Values estimated by a neural network for real and hypothetical materials (not calculations):

When the (11-20) surface plane of scandium aluminum nitride (ScAl<sub>3</sub>N<sub>4</sub>) in P3m1 is calculated with ML-DFT-r2SCAN, the valence band maximum below the vacuum level is 5.04 eV.